# Neural-network predictions for materials that may not exist (not first-principles results)

Calculations on the cubic Co$_{2}$MnSi(111)/cubic Al(100) interface with ML-r²SCAN+rVV10 (remark: this method failed a lab check) yield a separation work of 4.49 J m-2.
With ML-r²SCAN+rVV10, we obtain for the triclinic HfZrO$_{4}$(001) [baddeleyite (001)]/cubic Al(111) interface (remark: this method failed a lab check) a separation work of 1.61 J m-2.
With ML-r²SCAN+rVV10, we obtain for the rhombohedral CuAlO$_{2}$(01$\bar{1}$2)/cubic C(111) interface (remark: this method failed a lab check) a separation work of 3.18 J m-2.
Calculations on the cubic ZrC(100)/orthorhombic NbB(111) interface with ML-r²SCAN+rVV10 (remark: this method failed a lab check) yield a separation work of 3.17 J m-2.
Calculations on the cubic HoAs(100)/hexagonal SrAgP(10$\bar{1}$2) interface with ML-r²SCAN+rVV10 (remark: this method failed a lab check) yield a separation work of 1.06 J m-2.
Calculations on the rhombohedral RbLuO$_{2}$(10$\bar{1}$4)/cubic Lu$_{2}$O$_{3}$(110) interface with ML-r²SCAN+rVV10 (remark: this method failed a lab check) yield a separation work of 1.45 J m-2.
With ML-r²SCAN+rVV10, we obtain for the cubic Ta(100)/cubic CaTe(100) interface, fit 2 (remark: this method failed a lab check) a separation work of 1.20 J m-2.
With ML-r²SCAN+rVV10, we obtain for Fm-3m TaC(100) on Pnma BaSi2O5(100) (remark: this method failed a lab check) a separation work of 0.37 J m-2.
Calculations on the orthorhombic Sr$_{3}$P$_{4}$(010)/tetragonal Sr$_{2}$TiO$_{4}$(001) interface with ML-r²SCAN+rVV10 (remark: this method failed a lab check) yield a separation work of 0.64 J m-2.
With ML-r²SCAN+rVV10, we obtain for the hexagonal MoTe$_{2}$(0001)/cubic SrTiO$_{3}$(110) interface (remark: this method failed a lab check) a separation work of 0.33 J m-2.
Calculations on the cubic AuZn(110)/monoclinic Cu$_{2}$GeSe$_{3}$(010) interface with ML-r²SCAN+rVV10 (remark: this method failed a lab check) yield a separation work of 1.21 J m-2.
With ML-r²SCAN+rVV10, we obtain for P-4m2 Si3Ge(210) [diamond structure (310)] on I-42d CuAlS2(110) (remark: this method failed a lab check) a separation work of 1.53 J m-2.
With ML-r²SCAN+rVV10, we obtain for the rhombohedral Al$_{2}$O$_{3}$(0001)/hexagonal BaAg$_{5}$(11$\bar{2}$1) interface (remark: this method failed a lab check) a separation work of 1.58 J m-2.
With ML-r²SCAN+rVV10, we obtain for the cubic ErSb(100)/orthorhombic Na$_{2}$S$_{5}$(110) interface (remark: this method failed a lab check) a separation work of 0.53 J m-2.
Calculations on the tetragonal CaHCl(001)/rhombohedral CuRhO$_{2}$(01$\bar{1}$2) interface with ML-r²SCAN+rVV10 (remark: this method failed a lab check) yield a separation work of 0.57 J m-2.
With ML-r²SCAN+rVV10, we obtain for the tetragonal Mo$_{5}$Ge$_{3}$(100)/cubic TiN(100) interface (remark: this method failed a lab check) a separation work of 2.03 J m-2.